Within ML-RPBE, orthorhombic Zr3SiC(0 1 0) (Cmcm, no. 63) is found to have an E_ad of H using RPBE of -0.81 eV.
Within ML-BEEF-vdW, on RPBE's structures, cubic MgPd2Ga(1 1 0) (Fm-3m, no. 225) is found to have a ΔE_CO* (BEEF-vdW) of -0.75 eV.
monoclinic ZnGaMoO4(0 1 0) (P21, no. 4) was studied in ML-r²SCAN, where its DFT-r2SCAN OOH adsorption energy equals 2.74 eV.
tetragonal PrMo2Cu2B(0 0 1) (P4/mmm, no. 123) was studied in ML-r²SCAN, where its DFT-r2SCAN OH adsorption energy equals -2.20 eV.
The (001) surface of Sc2NiMoP2 (P4mm) was studied in ML-RPBE, where its RPBE-calculated adsorption energy E_ads for HCOO equals -2.45 eV.
cubic ZnSi2(1 1 1) (Fm-3m, no. 225) was studied in ML-RPBE, where its RPBE-calculated adsorption energy E_ads for CO equals -0.19 eV.
Within an ML model of the study of adsorption in HSE06+D4 (starting from r2SCAN's structures), the (301) surface of PuIr8 (I4/mmm) is found to have an energy of adsorption of CO from the D4-corrected HSE06 hybrid functional of -2.66 eV.
monoclinic YTaO4(0 0 1) (C2/c, no. 15) was studied in ML-r²SCAN, where its hydrogen adsorption energy calculated with the r²SCAN functional equals 1.18 eV.
Within an ML model of the study of adsorption in HSE06 (starting from r2SCAN's structures), the (11-1) surface of Mn5O6 (C2/m) is found to have an E_ads(O) from HSE06 of 1.56 eV.
Within ML-RPBE, tetragonal Zn2Fe8GeIr7Ru2(1 0 1) (I4/mmm, no. 139) is found to have a RPBE-calculated adsorption energy E_ads for OH of -0.39 eV.
The (010) surface of TiMoRu2Sn2 (Imm2) was studied in ML-RPBE, where its RPBE-calculated adsorption energy E_ads for CO equals -1.82 eV.
Within an ML model of the study of adsorption in HSE06+D4 (starting from r2SCAN's structures), monoclinic Ca2YRhO6(1 0 -2) (P21/c, no. 14) is found to have an energy of adsorption of H2O from the D4-corrected HSE06 hybrid functional of -1.18 eV.